To the reader: each result here is what a machine-learned model estimates the named functional would give, not a calculation or measurement. Some random noise has been added.

The ML-HSE06 functional places the complex binding energy (sum of the two neutral formation energies minus that of the neutral pair) for one C atom in place of a host In atom and one Ag atom in an interstitial position in adjacent positions in the In0.5Ga0.5As, with In and Ga in alternate (001) planes (the real alloy is mostly random) lattice at 0.6 eV.
The ML-HSE06 neutral-interstitial binding energy for the complex formed when the H_i defect joins the vacancy-dopant cluster Te2V in silicon is 2.52 eV.
Based on ML-HSE06, the neutral-interstitial binding energy for the complex formed when an interstitial Ti atom joins a vacant site bordered by four P in substitutional positions in germanium is estimated at about 2.88 eV.
For the 1NN complex of P substituting for Ca with the Au_Ca substitutional defect in fluorite CaF2, ML-HSE06 gives the binding energy (cost of moving the two defects far apart, all species neutral) as 6.19 eV.
For a cluster of three P substituted next to a vacancy in silicon with an extra Li atom between lattice sites attached, ML-HSE06 gives the sequential binding energy (energy with which the preformed neutral cluster holds one further neutral interstitial) as 2.6 eV.
In the ML-HSE06 description of P occupying one Ge site with an interstitial N atom as its nearest neighbour in SiGe, the binding energy (energy released when two neutral defects form a neutral pair) is 1.5 eV.
Method: ML-r2SCAN; property: bulk-to-interface segregation energy; structure: substitutional P on the Si site at the amorphous Al0.6Ti0.4O1.7/Si(001) interface (remark: an idealized interface; a learned potential made the glass); value: -0.90 eV.
The predicted minimum segregation energy (interface minus semiconductor interior, at the most favourable site) for C at a site normally held by Ge at the boundary between Ge(001) and a film of CaSi (CrB type) (remark: an idealized interface), using ML-r2SCAN, is -0.70 eV.
In the ML-HSE06 description of a complex of substitutional N on the Se site and the Ti interstitial at nearest-neighbour separation in ZnSe (F-43m), the association energy (energy released on pairing, with all species neutral) is about 3.53 eV.
In the ML-HSE06 description of a dopant-vacancy complex of composition Sb2V in Si (Fd-3m) after capturing interstitial Mo (remark: all defects neutral), the interstitial trapping energy is 2.9 eV.
This section concerns the 1NN complex of Pd on the Ge sublattice with substitutional B on the Ge site in SiGe, ordered as zinc blende (the real alloy is random), whose neutral-state binding energy in ML-HSE06 is 0.0 eV.
As for CoAl(110)/TiO2(101) (rutile structure) with 7.0 atoms/nm² of S between film and substrate (remark: this method failed a lab check: a work of adhesion's change between two substrates), the relaxed work of adhesion with ML-r2SCAN+rVV10 comes out at 0.2 J/m2.
In the ML-HSE06 description of a defect pair in Si (Fd-3m) with substitutional vanadium next to substitutional Sr on the Si site, the complex binding energy (sum of the two neutral formation energies minus that of the neutral pair) is 3.19 eV.
Next is the first-neighbour pair formed by the Zn_Si substitutional defect and interstitial Cu in zircon, ZrSiO4, where ML-HSE06 puts the pair stabilization energy (energy saved by combining two neutral defects into a neutral complex) at 6.0 eV.
For the first-neighbour pair formed by the Mo_i defect and Cr substituting for Zn in zinc-blende ZnTe, the association energy (energy released on pairing, with all species neutral) at the ML-HSE06 level of theory is 2.2 eV.
System: one Nb atom in an interstitial position and Ga occupying one C site in adjacent positions in the C (Fd-3m) lattice; functional: ML-HSE06; neutral-pair binding energy (positive when the pair is more stable than its separate neutral parts): about 4.79 eV.
